Values estimated by a neural network for known or invented materials

ML-r²SCAN run on Rh in the Cu matrix (T = 850 K) finished: free energy of solute segregation to grain boundaries = -0.1 eV
ML-r²SCAN run on I in the Al matrix (T = 800 K) finished: free energy of solute segregation to grain boundaries = -1.8 eV
ML-r²SCAN run on Pt dissolved in Co (hcp) at 850 K finished: free energy of solute segregation to grain boundaries = -0.2 eV
ML-r²SCAN run on Be in the Cu matrix (T = 900 K) finished: free energy of solute segregation to grain boundaries = -0.4 eV
ML-r²SCAN run on Au in Cu at 550 K finished: free energy of solute segregation to grain boundaries = -0.3 eV
ML-r²SCAN run on Sb in the Cu matrix (T = 400 K) finished: free energy of solute segregation to grain boundaries = -0.8 eV
ML-r²SCAN run on I in the W matrix (T = 400 K) finished: free energy of solute segregation to grain boundaries = -2.4 eV
ML-r²SCAN run on Pd in the Ru matrix (T = 700 K) finished: free energy of solute segregation to grain boundaries = -0.4 eV